Output of a DFT surrogate for known or invented materials (not calculations):

Q: What does ML-HSE06 with spin-orbit coupling where it matters, averaged at 300 K, over all directions give for Tl2HgGeTe3S (Cm)?
A: The mean hole mass in HSE06 is 0.4 mₑ.

Q: What does ML-DFT (r2SCAN) give for RbNbO(P2O7) (#14)?
A: The hole mass is 15 m_e.

Q: What does ML-r²SCAN+rVV10 give for CsYb(C2O4)2·4H2O (#15)?
A: The hole mass is 15 m_e.

Q: What does ML-r²SCAN+rVV10 give for ordered Zn0.75Cd0.25Te (#121)?
A: The hole mass is 0.5 m_e.

Task: estimate the ML-r²SCAN+rVV10 result for PS5F (#1).
Answer: hole mass 1.6 m_e

Task: estimate the ML-r²SCAN+U result for Sm4Mn3Nb6NiO21 (#8).
Answer: hole mass 5 m_e

Task: estimate the ML-DFT (r2SCAN) result for Hf3Ni4Sb4 (I-42m).
Answer: hole mass 0.7 m_e

Task: estimate the ML-r²SCAN+rVV10 result for Si6H7IN2S (#2).
Answer: hole mass 2.8 m_e

Q: What does ML-DFT (r2SCAN) give for BeSiN2 (beryllium silicon nitride) (#122)?
A: The hole mass is 1.2 m_e.

Q: What does ML-r²SCAN+rVV10 give for K2SnCl6 (potassium hexachlorostannate(IV)) (#225)?
A: The hole mass is 1.8 m_e.

Q: What does ML-DFT (r2SCAN) give for Ba2LaNpO6 (#225)?
A: The hole mass is 6 m_e.

Q: What does ML-r²SCAN+rVV10 give for MgSi5P2 (#115)?
A: The hole mass is 0.5 m_e.

Q: What does ML-r²SCAN+rVV10 give for KMoTe2 (#2)?
A: The hole mass is 2.6 m_e.

Task: estimate the ML-r²SCAN+rVV10 result for Ca5Sb4 (Pbcm).
Answer: hole mass 0.5 m_e

Q: What does ML-DFT (r2SCAN) give for K3Ca2NpO6 (C2/m)?
A: The hole mass is 27 m_e.

Q: What does ML-DFT (r2SCAN) give for K2CdF4 (#55)?
A: The hole mass is 7 m_e.

Q: What does ML-r²SCAN+U+rVV10 give for GdTi2Fe2SiO9 (#7)?
A: The hole mass is 22 m_e.

Q: What does ML-r²SCAN+rVV10 give for K3SbSe3S (#62)?
A: The hole mass is 2.0 m_e.

Q: What does ML-r²SCAN+U give for CsMnCl3·2H2O (#54)?
A: The hole mass is 12 m_e.

Task: estimate the ML-DFT (r2SCAN) result for Th7Zr3O20 (#2).
Answer: hole mass 4 m_e

Task: estimate the ML-r²SCAN+U result for Ba2AcPuO6 (#14).
Answer: hole mass 8 m_e

Q: What does ML-r²SCAN+rVV10 give for CsLuPo2 (P4/nmm)?
A: The hole mass is 0.5 m_e.

Q: What does ML-DFT (r2SCAN) give for CdNi7C32O32 (#146)?
A: The hole mass is 15 m_e.

Task: estimate the ML-r²SCAN+rVV10, without spin-orbit coupling, averaged at 300 K, over all directions result for Li3PaSe4 (#13).
Answer: mean hole mass 1.3 mₑ

Q: What does ML-DFT (r2SCAN) give for Ca2InPN4 (#82)?
A: The hole mass is 1.5 m_e.

Task: estimate the ML-r²SCAN+rVV10 result for K2LiInSb2 (#72).
Answer: hole mass 0.7 m_e

Q: What does ML-r²SCAN, averaged at 300 K, over all directions give for Ga2GeO5 (#63)?
A: The mean hole mass is 2.1 mₑ.

Q: What does ML-r²SCAN+U+rVV10 give for TlLiH2Br8 (P21)?
A: The hole mass is 3.1 m_e.

Task: estimate the ML-r²SCAN+rVV10 result for ordered Cd0.75Zn0.25Te (#215).
Answer: hole mass 0.6 m_e

Task: estimate the ML-DFT (r2SCAN) result for La2O3 (lanthana) (#206).
Answer: hole mass 5 m_e

Q: What does ML-r²SCAN+rVV10 give for K3MnBi2 (#72)?
A: The hole mass is 2.0 m_e.

Q: What does ML-DFT (r2SCAN) give for stillwellite-type barium borophosphate?
A: The hole mass is 2.1 m_e.